Machine-learning estimates for possibly hypothetical materials (not first-principles results).

* ScHfInSn (space group Pmmm): ML-DFT-r2SCAN E_coh with spin-orbit coupling 4.25 eV per atom
* LaGaTeO6 (space group P21): ML-r2SCAN+U ωLO,max at Γ 756 1/cm
* AlCu6Si (space group P4/mmm): ML-DFT-r2SCAN L* 81.6
* PtNi4Ta (space group F-43m): ML-DFT-r2SCAN imaginary part of the interband dielectric function at 2 eV 25.1
* MoTl2CeBr8 (space group P2/m): ML-r2SCAN+U+rVV10 predicted Eg^dir 0.81 eV
* Pt6MgSb (space group P4/mmm): ML-DFT-r2SCAN average interband dielectric loss factor ε″ over the 800–2500 nm band 31.3
* AlIrHfTa (space group F-43m): ML-DFT-r2SCAN birefringence 0.008
* MnCaMg14Se16 (space group P4/mmm): ML-DFT-r2SCAN energy width of the spin-wave spectrum 9.2 meV
* CaBr4 (space group P-1): ML-r2SCAN+rVV10 shifted to the HSE06 gap refractive index at 589 nm 2.25
* AlBr3 (space group C2/m), at 300 K: ML-r2SCAN+rVV10 lattice thermal conductivity along [001] 0.94 W/m·K
* InAu2NiO6 (space group C2/c): ML-r2SCAN+U frequency of the highest phonon mode 723 1/cm
* ErPd5Se (space group P4/mmm): ML-DFT-r2SCAN imaginary part of the interband dielectric function at 0.5 eV 35.9
* Ni3SrO6 (space group C2/m): ML-r2SCAN+U phonon free energy at 100 K 73.6 meV/atom
* TeCa4InAl5 (space group P-6m2): ML-DFT-r2SCAN absorption cross section per unit volume of a small sphere in water from 700 to 1350 nm 5.24 μm²/μm³
* Zn2Pt2Ca (space group I4/mmm): ML-DFT-r2SCAN formation enthalpy with spin-orbit coupling -0.73 eV per atom
* Pm-3m YMg(100) on P-4m2 Ga2AsP(100) [zincblende (110)]: ML-r2SCAN+rVV10 d_min (film–substrate) 2.65 Å